Estimated by a model fitted to DFT

| Crystal | Space group | Case | Method | Remark | Result |
|---|---|---|---|---|---|
| zinc-blende GaSb | - | interstitially diffusing Sn carrying total charge +2 | ML-predicted r2SCAN | - | activation energy for migration 1.18 eV |
| wurtzite AlN | P63mc | substitutional Sr on the Al site in the first coordination shell of the C-on-N substitution | ML-HSE06 | - | pair binding energy (C_N(0) + Sr_Al(-1) → C_N–Sr_Al(-1)) 0.82 eV |
| β-Si3N4 | - | Hf atom occupying a Si site paired with Zr substituting for Si | ML-estimated HSE06 | shallow levels aren't counted | ε(-1/-2) measured down from the conduction band edge 1.04 eV |
| GaP | F-43m | Se interstitial carrying total charge -2, zinc-blende | estimated r2SCAN | - | hopping barrier for long-range diffusion 1.09 eV |